According to ML-DFT (r2SCAN), amorphous W58Ta25N17 (remark: a learned potential made the glass; the modulus is about 15% above a fully relaxed glass's) has a Young's modulus of elasticity of 227 GPa.
At the ML-r2SCAN+rVV10 level, amorphous Hf52Si28Cu11Al9 oxide (remark: a learned potential made the glass) shows a Young's modulus of elasticity of 113 GPa.
At the ML-DFT (r2SCAN) level, amorphous Si18Sr2Te66Se14 (remark: a learned potential made the glass) shows a DC dielectric constant of 17.8.
At the ML-r2SCAN+rVV10 level, Li$_{2}$CaI$_{4}$(111) (P4$_{1}$22) shows an ionization potential of 6.37 eV.
According to an ML model of a dielectric-dependent hybrid + SOC, the NaNbO$_{3}$/Ba$_{x}$Ca$_{1-x}$TiO$_{3}$ (x = 0.5) heterojunction, (001) orientation, at the in-plane lattice constant of SrTiO$_{3}$ (remark: this method failed a lab check) has a valence band lineup (first layer measured from the second layer) of -0.36 eV.
According to ML-DFT (r2SCAN), a ZrBi contact to Ge (100) has an interfacial energy γ of 0.28 J m-2.
According to ML-DFT (r2SCAN), Lu$_{3}$Mn$_{3}$Ga$_{2}$Si (P-62m) has a shear modulus G of 63 GPa.
According to ML-DFT (r2SCAN), Ca2ZnP2 (Cmc21) has a bulk modulus K of 57 GPa.
At the ML-DFT (r2SCAN) level, Ba$_{2}$LaBiO$_{6}$(110) (C2/m) (from the bulk band edges) shows an ionization potential of 4.19 eV.
At the ML-r2SCAN+U level, a neutral O vacancy in Na5Ni2Rh5O12 (Cm) (O-rich) shows an E$_{f}$ of 3.13 eV.
At the ML-DFT (r2SCAN) level, Eu$_{3}$Rh$_{8}$B$_{6}$ (Fmmm) shows a predicted band-gap energy of 0.00 eV.
At the ML-r2SCAN with HSE06 band edges level, a LaSe contact to InGaAs$_{2}$ (001) (remark: this method failed a lab check) shows an E$_{c}$ − E$_{F}$ at the interface of -0.07 eV.
According to ML-hybrid DFT (HSE06), Ca$_{12}$HfTi$_{2}$P$_{9}$N$_{27}$ (P2$_{1}$) has a predicted band-gap energy of 3.14 eV.
At the ML-r2SCAN+rVV10 level, La$_{2}$Ga (Cmcm) shows a bulk modulus K of 42.2 GPa.
At the ML-r2SCAN+rVV10 level, ordered BaTe$_{0.5}$Se$_{0.5}$ (R-3m) shows a bulk modulus K of 36.1 GPa.
At the ML-DFT (r2SCAN) level, Ni$_{5}$InSe$_{8}$(110) (F-43m) shows a vacuum work function of 5.27 eV.
At the ML-DFT (r2SCAN) level, Hf4Al3 (P6/mmm) shows a bulk modulus K of 127 GPa.
At the ML-HSE06 + SOC level, Al0.6875Ga0.3125As/GaP0.5Sb0.5 on AlP0.875Sb0.125(110) (remark: this method failed a lab check) shows a conduction band lineup (second layer measured from the first layer) of 0.00 eV.
According to ML-r2SCAN+rVV10, GaBr$_{3}$ (C2/m) has a m$_{e}$* of 0.65 m_e.
According to ML-r2SCAN+rVV10, Cmcm YSi(111) on Fm-3m ScN(100) (remark: this method failed a lab check) has a work of separation per unit area of 1.24 J m-2.
At the ML-hybrid DFT (HSE06) level, Ag$_{5}$BF$_{8}$ (P2/m) shows a predicted band-gap energy of 2.31 eV.
According to ML-r2SCAN+rVV10, Zr$_{4}$GeAs$_{7}$(001) (Pm) has a surface energy per unit area of 1.19 J m-2.
At the ML-r2SCAN with HSE06 band edges level, an Al antisite on the Sc site in ScAl$_{3}$C$_{3}$ (P6$_{3}$/mmc) (in the growth environment that most promotes this defect) (remark: further charges may be stable) shows a formation energy with the Fermi level at midgap of 0.87 eV.
At the ML model of a dielectric-dependent hybrid + SOC level, the Ca$_{0.5}$Pb$_{0.5}$Zr$_{0.5}$Hf$_{0.5}$O$_{3}$/PbZrO$_{3}$ heterojunction, (001) orientation, at the in-plane lattice constant of BaZrO$_{3}$ (remark: this method failed a lab check) shows a valence band lineup (first layer measured from the second layer) of 0.08 eV.
According to ML-DFT (r2SCAN), Cr$_{2}$Rh$_{2}$GeMn (P4mm) has a ΔH$_{f}$ of -0.31 eV per atom.
At the ML-r2SCAN+rVV10 with HSE06 band edges level, CuZn(110) on Li3PO4(010) (lithiophosphate structure) shows an E$_{c}$ − E$_{F}$ at the interface of 4.50 eV.
According to ML-DFT (r2SCAN), RbSrPO$_{4}$ (Pnma) has an effective mass of holes of 4.6 m_e.
At the ML model of a learned potential level, amorphous As82Sc18 oxide shows a mass density ρ$_{m}$ of 3.54 g/cc.
According to ML-RPBE, Mn$_{5}$TcAs$_{12}$(001) (P1) has an adsorption energy of atomic nitrogen at the GGA-RPBE level of 0.80 eV.
At the ML-r2SCAN with HSE06 band edges level, an InBi contact to Si (100), with segregated Zn (remark: this method failed a lab check) shows an E$_{c}$ − E$_{F}$ at the interface of 0.56 eV.
At the ML-DFT (r2SCAN) level, Ba$_{2}$PtZn$_{3}$Sn$_{4}$ (P-4m2) shows a ΔH$_{f}$ of -0.53 eV per atom.
According to ML-r2SCAN with HSE06 band edges, a ScRh contact to InAlAs$_{2}$ (001) (remark: this method failed a lab check) has an E$_{c}$ − E$_{F}$ at the interface of 0.40 eV.